Approximate values from a learned model for real and hypothetical materials (not first-principles results).

When monoclinic Nd6CTe3Se2 in C2/m is calculated with ML-r2SCAN+rVV10, the imaginary part of the dielectric constant due to interband transitions at 0.75 eV is 19.9. When tetragonal Au2Pt6Ga7ZnLa4 in P-4m2 is calculated with ML-r2SCAN, the elastic stiffness constant C66 is 6.3 GPa.